Machine-learning estimates, not calculations

* wurtzite GaN in P63mc, As on N's site next to interstitial F: ML-HSE (remark: shallow levels aren't counted) (1+/1-) transition level above the valence band 1.25 eV